In place of calculations or measurements, all entries below give a machine-learned model's estimate of what the named method would yield. Some random noise has been added.

With estimated r2SCAN, the dopant segregation energy for interstitial Au at the Si (001) face beneath a layer of Ni2B (relaxed from COD 1511265) (remark: an idealized interface) is -1.7 eV.
Within the estimated r2SCAN approximation, the segregation energy (final minus initial energy as the dopant leaves the semiconductor interior for the best interface site) for Se substituting for Si at the interface of amorphous Al0.7Ca0.3O1.35 on SiGe3 (001) (remark: an idealized interface; a learned potential made the glass) takes the value -0.4 eV.
The estimated r2SCAN number for the dopant segregation energy (positive if the dopant prefers the semiconductor interior to every interface site) of one Al atom in place of a host Si atom at the plane of contact between ScRh3 and Si (001) (remark: an idealized interface) is -1.51 eV.
This section concerns P occupying one Si site where HfGe (FeB type) meets Si (110) (remark: an idealized interface), whose segregation energy (minimum dopant energy over interface sites minus its energy within the semiconductor) in estimated r2SCAN is -1.1 eV.
Note on one Pd atom in an interstitial position at the interface between NiGe and SiGe (001) (remark: an idealized interface): minimum segregation energy (interface minus semiconductor interior, at the most favourable site) with estimated r2SCAN is -1.06 eV.
The interfacial segregation energy (energy at the preferred interface site, taking the semiconductor interior as zero) that estimated r2SCAN assigns to Be on the Si sublattice where NbO (relaxed from COD 1010410) meets Si (111) (remark: an idealized interface) is -2.95 eV.
In estimated r2SCAN, the interface segregation energy (lowest-energy interface site minus semiconductor bulk site) associated with the C interstitial at the Ge (111) face beneath a layer of Os (hcp) (remark: an idealized interface) is -3.0 eV.
Within estimated r2SCAN, the interfacial segregation energy for an interstitial Zn atom located at the Si (001)/Y5Ge3 (Mn5Si3 type) boundary (remark: an idealized interface) comes to -1.5 eV.
Next is an interstitial Mn atom located at the Si (111)/Rh (fcc) boundary (remark: an idealized interface), where estimated r2SCAN puts the segregation energy (dopant energy at the best interface site minus that inside the semiconductor) at -3.1 eV.
[estimated r2SCAN] The interfacial segregation energy (energy at the preferred interface site, taking the semiconductor interior as zero) for a single Pd interstitial at the SiGe (001) face beneath a layer of ErSi (CrB type) (remark: an idealized interface) is -2.4 eV.
We report the estimated r2SCAN segregation energy per dopant atom for the Ta interstitial at an interface site in the Hf5Si3/SiGe (110) stack (remark: an idealized interface) as -1.5 eV.
